Surrogate-model predictions for possibly hypothetical materials.

R-3c Al2O3(01-12) on Pnnm RuSb2(101) was studied in ML-r2SCAN+rVV10 with HSE06 band edges, where its valence offset (film less substrate) equals -3.82 eV.